Estimated by a model fitted to DFT

HZO [Pc], defect pair of a vacancy on the hafnium sublattice and a nitrogen atom occupying an oxygen lattice site, ordered mixed crystal by surrogate DFT-HSE06 (remark: shallow levels aren't counted) -> acceptor ionization energy (0/−) 2.72 eV